Q: What does ML-r2SCAN+rVV10 give for Cd(0001)/KBr(001) (remark: this method failed a lab check)?
A: The interfacial work of separation is 0.3 J m⁻².

Q: What does ML-r2SCAN+rVV10 give for K(110)/ZrSiO4(101) (remark: this method failed a lab check)?
A: The interfacial work of separation is 0.9 J m⁻².

Task: estimate the ML-r2SCAN+rVV10 result for Ga(010)/ZrSi2(001) (remark: this method failed a lab check).
Answer: interfacial work of separation 2.0 J m⁻²

Task: estimate the ML-r2SCAN+rVV10 result for Ru(0001)/YF3(010) (remark: this method failed a lab check).
Answer: interfacial work of separation 0.5 J m⁻²

Task: estimate the ML-r2SCAN+rVV10 result for CuAu(101)/Y2Si2O7(111) (remark: this method failed a lab check).
Answer: interfacial work of separation 0.8 J m⁻²

Q: What does ML-r2SCAN+rVV10 give for Cu(111) on ZrSi(111) (FeB structure) (remark: this method failed a lab check)?
A: The interfacial work of separation is 3.0 J m⁻².

Q: What does ML-r2SCAN+rVV10 give for Mo(110)/LiNbO3(11−20) (remark: this method failed a lab check)?
A: The interfacial work of separation is 2.1 J m⁻².

Task: estimate the ML-r2SCAN+rVV10 result for CuAu(101)/LiYF4(112) (remark: this method failed a lab check).
Answer: interfacial work of separation 0.4 J m⁻²

Q: What does ML-r2SCAN+rVV10 give for Pb(001)/Na2O(111) (remark: this method failed a lab check)?
A: The interfacial work of separation is 0.4 J m⁻².

Q: What does ML-r2SCAN+rVV10 give for RuAl(110)/PbO(001) (remark: this method failed a lab check)?
A: The interfacial work of separation is 1.0 J m⁻².

Task: estimate the ML-r2SCAN+rVV10 result for TiAl(101)/TiN(001) (remark: this method failed a lab check).
Answer: interfacial work of separation 2.2 J m⁻²

Task: estimate the ML-r2SCAN+rVV10 result for Ca(111)/SnO(001) (remark: this method failed a lab check).
Answer: interfacial work of separation 0.7 J m⁻²